Rough figures, taken from calculations and perturbed at random

monoclinic HfO2 (P21/c), Ba on Hf's site next to Ta on Hf's site by approximate HSE06 => pairing energy for Ba_Hf⁻² + Ta_Hf⁰ ⇌ (Ba_Hf–Ta_Hf)⁻² (isolated defects minus complex) 0.37 eV